Task: estimate the ML-r2SCAN result for Al-Si-Ta-O glass (cation ratio Al:Si:Ta = 43:32:25) (remark: a learned potential made the glass).
Answer: estimated electronic gap counting tail states 3.8 eV

Task: estimate the ML-r2SCAN+D3 result for gallium-germanium-antimony-selenium glass (5 at.% Ga, 35 at.% Ge, 9 at.% Sb and 51 at.% Se) (remark: a learned potential made the glass).
Answer: estimated band gap (tail states excluded) 1.5 eV

Task: estimate the ML-HSE06 result for germanium-antimony-selenium glass (27 at.% Ge, 6 at.% Sb and 67 at.% Se) (remark: a learned potential made the glass).
Answer: estimated band gap (tail states excluded) 2.3 eV

Q: What does ML-HSE06 give for Al19.7Si19.7O44.3N16.4 glass (remark: a learned potential made the glass)?
A: The estimated electronic gap counting tail states is 4.5 eV.